Machine-learning estimates (not simulated directly).

[ML-r²SCAN] RbTaO3 (space group P4mm) (remark: without LO-TO splitting): top zone-centre optical mode = 715 1/cm
[ML-r²SCAN] Sb3N4 (space group Pna21) (remark: without LO-TO splitting): top zone-centre optical mode = 920 1/cm
[ML-r²SCAN] TlTmO2 (space group R-3m) (remark: without LO-TO splitting): top zone-centre optical mode = 515 1/cm
[ML-r²SCAN+U] Mg2AsO5 (space group Cmcm) (remark: without LO-TO splitting): top zone-centre optical mode = 868 1/cm